LaYH6O6 (space group #176) by ML-DFT (r2SCAN) -> electronic permittivity 3.01
Sr2ZnO3 (space group #62) by ML-HSE06, on the structure from r2SCAN+U -> electronic permittivity 3.58
CsRbCdH4 (space group #63) by ML-DFT (r2SCAN) -> electronic permittivity by r2SCAN 2.99
Ca3Cu9Ge2Ir6O28 (space group #14) by ML-r2SCANh -> electronic permittivity 7.23
ordered Ag2Se0.5S0.5 (space group #162) by ML-hybrid DFT (HSE06) -> electronic permittivity 8.0
Er(ClO4)3·H2O (space group #2) by ML-hybrid DFT (HSE06) -> electronic permittivity 2.43
ordered ZnSe0.5S0.5 (space group #115) by ML-DFT (r2SCAN) -> electronic permittivity 5.92
Ca2Ta4SiO14 (space group #4) by ML-hybrid DFT (HSE06) -> electronic permittivity 3.94